Formula, Symmetry, Theory, Formation enthalpy [eV per atom]
FrS2Sc, R-3m, ML-r²SCAN+rVV10, -1.97
AlSiZn6, P-6m2, ML-r²SCAN, 0.11
Ac2HPO2, Cmcm, ML-r²SCAN+D4, -2.54
C18H6Ca3O12, R-3, ML-r²SCAN+rVV10, -1.01
Pd6SnAs, P4/mmm, ML-r²SCAN, -0.37
K4Na2Np2PoSe11Sn4, P-1, ML-r²SCAN+rVV10, -1.15
BaMg7O16Si4, P-1, ML-r²SCAN+U, -3.15
C3Cr3N2Nb2, R3m, ML-r²SCAN, -0.49
Al2Ca2Cu, Immm, ML-r²SCAN, -0.25
Ti2Nb4N3Cl5F, Pc, ML-r²SCAN, -1.69
Ga2HfSe6Zn, P-1, ML-r²SCAN+rVV10, -0.92
BGaO5Si, P3_121, ML-r²SCAN, -2.52
TbS3, Cmcm, ML-r²SCAN+rVV10, -1.54
Y4PtSeSN, P3m1, ML-r²SCAN, -1.81
Ca3Ga12Ir4Mg, P2, ML-r²SCAN, -0.56
Hf7N4Ta4Zr18, P1, ML-r²SCAN, -0.47
C11H11N3O4, P-1, ML-r²SCAN+rVV10, -0.19
Mn4NiZr5, P4/mmm, ML-r²SCAN, -0.07
Rb4RaHg3As4, P-1, ML-r²SCAN+rVV10, -0.58
Al3BiGe2Pt14, Fmm2, ML-r²SCAN, -0.55
Nb2O9Sr4, P321, ML-r²SCAN, -3.18
Mn12NbO32V3, R3m, ML-r²SCAN, -2.13
Cu3O4Ta, P1, ML-HSE06, -1.54
Au3PdPt2Sr3, R-3m, ML-r²SCAN+rVV10, -0.74